Machine-learning estimates (not calculations):

[ML-DFT-r2SCAN] Sc4Ti2Si18Tc3 in Pmma: enthalpy of formation = -0.51 eV per atom
[ML-r2SCAN+rVV10] stack of two ThSeS monolayers (remark: this method failed a lab check): interfacial work of separation = 0.348 J m⁻²
[ML-r2SCAN with HSE06's shift] amorphous 20.8Y2O3-21.6Ta2O5-40ZrO2-17.6Nb2O5 (mol%) (remark: a learned potential made the glass; this method failed a lab check): estimated optical gap E_opt from Tauc extrapolation = 4.54 eV
[ML-r2SCANh] CdCa4O5 in C2/m: electronic contribution to the dielectric constant = 3.65